Within ML-r2SCAN+rVV10, the (001) surface of AgMg$_2$GaSe$_4$ (space group I$\bar{4}$2m) (from the bulk band edges) is found to have an ionisation energy of 7.07 eV.
The (010) surface of PdMoO$_4$ (space group P2/c) (from the bulk band edges) was studied in ML-HSE06, where its ionisation energy equals 6.91 eV.
The (100) surface of MgMo2O7 (space group P21/c) (from the bulk band edges) was studied in ML-HSE06, where its ionisation energy equals 9.76 eV.
The (100) surface of Zn$_2$GeS$_4$ (space group I$\bar{4}$2m) (from the bulk band edges) was studied in ML-HSE06, where its ionisation energy equals 7.54 eV.
The (001) surface of Sr$_3$Se$_2$S (space group Immm) (from the bulk band edges) was studied in ML-HSE06, where its ionisation energy equals 5.03 eV.
Within ML-HSE06, the (10-14) surface of SnAs4Se7 (space group P-3m1) (from the bulk band edges) is found to have an ionisation energy of 4.89 eV.
Within ML-HSE06, the (116) surface of Zn$_5$TeS$_4$ (space group I$\bar{4}$m2) (from the bulk band edges) is found to have an ionisation energy of 5.87 eV.
The (001) surface of molybdenum ferrite (space group Fddd) (from the bulk band edges) was studied in ML-HSE06, where its ionisation energy equals 5.32 eV.